Surrogate-model predictions

compound, functional, ideal work of separation (W_sep) [J/m2]
film of cubic K2PdCl6(110) on monoclinic Bi2In4S9(001), estimated r2SCAN+rVV10, 0.3